Estimated by a model fitted to DFT

* HfZrO4 [Pc], nearest-neighbor pair of Ti on the Hf site and In substituting for Zr, an ordered alloy: ML-predicted HSE06 (remark: shallow levels aren't counted) energy of the +1/0 transition below the conduction band bottom 4.95 eV
* β-Ga2O3, As on Ga's site next to Hf on Ga's site: ML-predicted HSE06 (remark: shallow levels aren't counted) E_C − ε(+3/+1) 1.69 eV
* corundum (Al2O3), complex of Fe in place of one Al atom and a N_i interstitial: ML-HSE06 (remark: shallow levels aren't counted) ε(+1/0) measured down from the conduction band edge 5.59 eV
* zinc-blende GaP, complex of the Ni interstitial and an empty P lattice site at nearest-neighbour separation: ML-estimated HSE06 (remark: shallow levels aren't counted) +2/+1 transition level relative to the CBM (downward) 2.11 eV
* rutile GeO2, nearest-neighbor pair of Sc at a Ge site and B replacing a Ge atom: ML-predicted HSE06 (remark: shallow levels aren't counted) +1/0 level below the conduction band minimum 3.56 eV
* monoclinic ZrO2, first-neighbour pair formed by P occupying one O site and the O vacancy: estimated HSE06 (remark: shallow levels aren't counted) transition level below conduction band (0/-1) 0.72 eV
* zinc-blende SiGe [F-43m], Sb on Si's site next to vanadium (V, which isn't a vacancy) on Si's site, an ordered alloy: ML-predicted HSE06 (remark: shallow levels aren't counted) (+1/0) level's depth below the conduction band minimum 0.75 eV
* hafnon, HfSiO4, Si_Hf substitutional defect and one Sc atom in place of a host Si atom side by side: ML-HSE06 (remark: shallow levels aren't counted) energy of the -1/-2 transition below the conduction band bottom 1.68 eV
* zircon, ZrSiO4, complex of beryllium at a zirconium site and interstitial chlorine: ML-HSE06 (remark: shallow levels aren't counted) -1/-2 transition level relative to the CBM (downward) 1.99 eV
* 2H-MoS2, one Ta atom in place of a host Mo atom and the Sb-on-Mo substitution on neighbouring sites: estimated HSE06 (remark: shallow levels aren't counted) -1/-2 transition level relative to the CBM (downward) 1.14 eV
* 4H-SiC, nearest-neighbour pair of the Zn-on-C substitution and the Ge-on-Si substitution: surrogate HSE06 (remark: shallow levels aren't counted) transition level below conduction band (+2/+1) 3.06 eV
* MgO [Fm-3m], Ge_Mg-Fe_i complex: estimated HSE06 (remark: shallow levels aren't counted) distance of the +1/0 level below the conduction band 1.81 eV
* wurtzite ZnO, single Co interstitial adjacent to Li occupying one Zn site: estimated HSE06 (remark: shallow levels aren't counted) +1/0 level below the conduction band minimum 0.56 eV
* Si-I, Re on the Si sublattice next to Pd on the Si sublattice: ML-HSE06 (remark: shallow levels aren't counted) transition level below conduction band (0/-1) 0.18 eV
* α-SnO [P4/nmm], Re on Sn's site next to interstitial Be: ML-estimated HSE06 (remark: shallow levels aren't counted) E_C − ε(+2/+1) 0.1 eV
* hexagonal La2O3 [P-3m1], Mg on La's site next to Sn on La's site: surrogate HSE06 (remark: shallow levels aren't counted) charge transition level (+2/0) below the conduction band minimum 4.54 eV
* monoclinic HfO2, nearest-neighbor pair of a Mn interstitial and an extra, interstitial Co atom: surrogate HSE06 (remark: shallow levels aren't counted) +4/+3 transition level relative to the CBM (downward) 3.49 eV
* wurtzite AlN, Si at an Al site paired with a Ni interstitial: estimated HSE06 (remark: shallow levels aren't counted) E_C − ε(+2/+1) 3.78 eV
* zinc-blende CdTe [F-43m], Cl atom occupying a Te site next to an extra, interstitial Cu atom: estimated HSE06 (remark: shallow levels aren't counted) transition level below conduction band (+2/0) 0.16 eV